Estimates, from a fitted model

Columns: ML-estimated bulk modulus K [gigapascals]; ML-estimated melting point [K]; ML-estimated shear modulus [GPa]; ML-estimated average volume per atom [Å³]; ML-estimated thermal expansion coefficient [×10⁻⁶ K⁻¹]
Nd0.7Y0.3TaO2N [Imma, #74]: 180 2216 105 13.03 8.8
YCr4P12: 130 1471 94 14.66 9.3
Eu2MgAs2: 49 1633 32.6 26.9 14.1
Zr0.43Sc0.5F3.57: 66 1307 43.6 13.89 5.4
Zn0.9Mn2.1O4: 180 1772 63 10.77 8.5
SrCr0.98Mo0.02O4: 65 1385 27.0 14.32 13.5
Al0.6675S0.2225B2: 160 1873 130 9.05 8.7
Ge2P3Pt: 130 1181 63 18.23 7.5
Ba0.92Ni4Sb6.8Sn5.2: 90 1080 45.3 23.1 13.3
CeRh0.2Ru0.8As: 100 1725 44.9 20.2 11.0
YLuCd3Sb4O12: 71 1297 28.2 15.84 9.4
Be3Bi2: 60 1110 28.2 18.75 15.5
Nd6TiNb2Pt6O28: 150 1822 58 12.89 7.7
MnGe2O5: 170 1586 70 10.85 7.3
Fe2.4863Ti0.4387Ca0.081Mg0.069Al1.9Si3O12: 180 1701 94 9.74 5.3
Cd3Sn4As6: 56 851 24.1 27.4 7.0
ZnN2: 80 1004 36.4 12.82 11.2
BaLi2Te2: 30 1437 19.3 29.5 22.8
Eu0.96Ba0.04O: 110 2340 56 17.29 15.5
KYbO2: 90 2078 49.0 15.27 13.6
Cs0.6Rb0.4EuFe4As4: 48 1395 31.8 20.8 19.8
Re0.54W0.46B2: 350 2568 255 9.07 4.5
BaTi0.8Si1.2O5: 90 1731 49.4 13.69 8.3
Nd2Si4N6C: 150 2065 104 12.12 5.1
caesium ozonide (CsO3): 16 573 6.2 21.4 39.8
Cd0.94Fe0.06Se: 53 1371 15.2 27.5 4.9
La0.7Ba2Sr0.3Cu3O6.85: 110 1622 59 13.92 15.3
TbCdNi4: 140 1496 57 14.55 12.8
InS2: 52 1121 23.4 22.3 10.4
Te0.94Mo3Sb6.06: 110 1457 63 22.5 10.8
La0.1Sr0.9MnO3: 140 1867 78 11.75 10.7
LiClAg2: 48 805 15.0 18.10 33.1